# Estimates from a network trained on simulations for materials that may not exist (not calculations)

crystal & space group & method & result \\
\hline
Ir6Cu2Ti3LaCa9 & Pmc2_1 & ML-r2SCAN & plasma frequency 1.9 eV \\
ZnMnO5Mo & C2/c & ML-HSE06 & predicted band gap 2.5 eV \\